formula	space group	case	functional	total energy change on exchanging the positions of two nearby atoms [eV]
FePtSi2	P21/m	Fe and Pt on each other's sites, charge: 0	ML-r2SCAN	0.2
IrCu5Zn6	Cmmm	single Ir ↔ Cu site swap, charge: 0	ML-r2SCAN	0.0
CaF2-type NiSi2	-	single Ni ↔ Si site swap, charge: 0	ML-r2SCAN	2.0
In4As3N	P-43m	single As ↔ In site swap, charge: 0	ML-r2SCAN	2.4